Surrogate-model predictions

ML-r2SCAN+rVV10 run on LaRhO₃(001) (Pnma) grown on MgAl₂O₄(110) (Fd3̄m) finished: work of separation W_sep = 2.9 J/m²